# Learned estimates of DFT results for possibly hypothetical materials (not simulated directly)

According to ML-HSE06 hybrid DFT, a germanium atom occupying a boron lattice site (Ge_B) in BaHf(BO3)2 (R-3c, rhombohedral) (remark: further charges may be stable) has a (+1/0) thermodynamic transition level above the valence band edge of 3.29 eV.
According to ML-r2SCAN+rVV10 with HSE06 band edges, a niobium atom occupying a tellurium lattice site (Nb_Te) in Ba2CaTe3 (P-3m1, trigonal) (remark: further charges may be stable) has a (+1/0) thermodynamic transition level above the valence band edge of 1.03 eV.
At the ML-r2SCAN with HSE06 band edges level, a gadolinium atom occupying a magnesium lattice site (Gd_Mg) in calcium magnesium silicide (CaMgSi) (Pnma, orthorhombic) (remark: further charges may be stable; 4f levels left out) shows a (+1/0) thermodynamic transition level above the valence band edge of 0.26 eV.
According to ML-HSE06 hybrid DFT, Sr on K's site in K2LaCeS4 (P2/m) (remark: further charges may be stable) has a (+1/0) thermodynamic transition level above the valence band edge of 2.70 eV.